Formula & Theory & Result \\
\hline
Ge$_{0.5}$Si$_{0.5}$/Ge$_{0.34375}$Si$_{0.65625}$ on a (001) Si$_{0.78125}$Ge$_{0.21875}$ substrate & ML-HSE06 + spin-orbit coupling & estimated E$_g$(Si$_{0.65625}$Ge$_{0.34375}$) 0.98 eV \\
In$_{0.9375}$Al$_{0.0625}$As$_{0.125}$P$_{0.875}$/Al$_{0.0625}$Ga$_{0.9375}$As$_{0.6875}$P$_{0.3125}$ on a (110) In$_{0.625}$Al$_{0.375}$As substrate & ML-HSE06 + spin-orbit coupling & estimated E$_g$(Al$_{0.0625}$Ga$_{0.9375}$As$_{0.6875}$P$_{0.3125}$) 0.551 eV \\
GaAs/Ge$_{0.25}$Si$_{0.75}$ on a (001) Si substrate & ML-HSE06 + spin-orbit coupling & estimated E$_g$(Si$_{0.75}$Ge$_{0.25}$) 0.97 eV \\
Ga$_{0.1875}$In$_{0.8125}$Sb/Ga$_{0.125}$In$_{0.875}$Sb on a (001) CdTe substrate & ML-HSE06 + spin-orbit coupling & estimated E$_g$(In$_{0.875}$Ga$_{0.125}$Sb) 0.084 eV \\
MgSe$_{0.625}$S$_{0.375}$/In$_{0.125}$Al$_{0.875}$As$_{0.5}$Sb$_{0.5}$ on a (001) InP substrate & ML-HSE06 + spin-orbit coupling & estimated E$_g$(In$_{0.125}$Al$_{0.875}$As$_{0.5}$Sb$_{0.5}$) 1.56 eV \\
AlP$_{0.625}$As$_{0.375}$/Ga$_{0.625}$Al$_{0.375}$P on a (001) In$_{0.25}$Ga$_{0.75}$As substrate & ML-HSE06 + spin-orbit coupling & estimated E$_g$(Al$_{0.375}$Ga$_{0.625}$P) 1.39 eV \\
AlP$_{0.9375}$As$_{0.0625}$/Hg$_{0.25}$Cd$_{0.75}$S$_{0.4375}$Se$_{0.5625}$ on a (001) AlAs$_{0.75}$P$_{0.25}$ substrate & ML-HSE06 + spin-orbit coupling & estimated E$_g$(Hg$_{0.25}$Cd$_{0.75}$S$_{0.4375}$Se$_{0.5625}$) 1.09 eV \\
Ga$_{0.875}$In$_{0.125}$As/Mg$_{0.875}$Hg$_{0.125}$Se on a (001) InP substrate & ML-HSE06 + spin-orbit coupling & estimated E$_g$(Hg$_{0.125}$Mg$_{0.875}$Se) 2.63 eV \\